Estimated by a model fitted to DFT

Crystal & Theory & W_sep [J/m^2] \\
\hline
BaAu2P4(001)/HoNiSb(110) & ML-r2SCAN+rVV10 & 1.93 \\